Estimated by a model fitted to DFT

Task: estimate the ML-predicted r2SCAN+rVV10 result for cubic Mg₂Si(111) deposited on cubic Si(100).
Answer: work of interfacial separation 1.3 J/m²

Task: estimate the ML-predicted r2SCAN+rVV10 result for cubic CdTe(110) deposited on cubic K₂S(111).
Answer: work of interfacial separation 0.22 J/m²

Task: estimate the ML-predicted r2SCAN+rVV10 result for orthorhombic Ir₂Si(001) deposited on orthorhombic MoP₂(010).
Answer: work of interfacial separation 2.56 J/m²

Task: estimate the ML-predicted r2SCAN+rVV10 result for Pm-3m HoRh(111) on P4mm BaTiO3(100) (remark: this method failed a lab check: work of separation).
Answer: work of interfacial separation 2.58 J/m²

Q: What does ML-predicted r2SCAN+rVV10 give for cubic LaH₂(110) deposited on orthorhombic BaPdS₂(010) (remark: this method failed a lab check: work of separation)?
A: The work of interfacial separation is 1.42 J/m².

Q: What does ML-predicted r2SCAN+rVV10 give for Cmc21 Sr2Nb2O7(010) on Pnma LaLuO3(001)?
A: The work of interfacial separation is 1.38 J/m².

Task: estimate the ML-predicted r2SCAN+rVV10 result for cubic LaRu₂(100) deposited on cubic HoN(100) (remark: this method failed a lab check: work of separation).
Answer: work of interfacial separation 2.14 J/m²

Q: What does ML-predicted r2SCAN+rVV10 give for cubic Au(111) deposited on hexagonal ZnS(101̄0) (remark: this method failed a lab check: work of separation)?
A: The work of interfacial separation is 0.9 J/m².